ML-r2SCAN shifted to the HSE06 gap predicts that Sr$_3$Ca$_6$SnP$_4$O$_{20}$ (I2$_1$2$_1$2$_1$) has a direct absorption onset at α = 10 μm⁻¹ of 4.97 eV.
ML-r2SCAN shifted to the HSE06 gap predicts that NaBi3O4Br2 (Amm2) has a direct absorption onset at α = 10 μm⁻¹ of 4.47 eV.